{"compound": "intermetallic MgNi₃Ga₂", "space_group": "#123", "method": "ML-r²SCAN", "plasma energy [eV]": 6.12}
{"compound": "rhombohedral alumina(0001) covered by tetragonal MnIr(110)", "method": "ML-r2SCAN+rVV10", "remark": "this method failed a lab check", "work of separation [J m-2]": 1.77}
{"compound": "cesium sodium manganese bromide CsNaMnBr₄", "space_group": "#11", "method": "ML-r2SCAN+U+rVV10", "G [GPa]": 6.0}
{"compound": "tetragonal strontium molybdate (112)/tetragonal InGaAs₂(100) [zincblende (110)] stack, coincidence cell 3", "method": "ML-r2SCAN+rVV10 with HSE06 band edges", "valence band offset of SrMoO₄ with respect to InGaAs₂ [eV]": -3.97}
{"compound": "intermetallic LaPdAl₆", "space_group": "#123", "method": "ML-r²SCAN", "plasma energy [eV]": 4.19}
{"compound": "SrSi₂O₂N₂(110)", "space_group": "#60", "method": "ML-r²SCAN", "surface energy γ [J m-2]": 1.40}
{"compound": "ThSi2", "space_group": "P6/mmm", "method": "ML-r²SCAN", "compression modulus [GPa]": 110}
{"compound": "zirconium tantalum nitride Zr₃TaN₂", "space_group": "#63", "system": "(111) surface", "method": "ML-r²SCAN", "electron work function [eV]": 3.69}
{"compound": "intermetallic Pd₂AuAl₂", "space_group": "#127", "method": "ML-r²SCAN", "plasma energy [eV]": 5.75}
{"compound": "La2Ir2Se", "space_group": "P4/mbm", "method": "ML-r2SCAN+rVV10", "compression modulus [GPa]": 106}
{"compound": "Mg4NiO4(OH)2", "space_group": "R-3m", "system": "at 300 K", "method": "ML-r2SCAN+U", "κ_lat without phonon-isotope scattering [W/(m K)]": 18.6}
{"compound": "calcium aluminum fluoride CaAl₂F₈", "space_group": "#12", "system": "(001) surface", "method": "ML-r²SCAN", "surface energy γ [J m-2]": 0.51}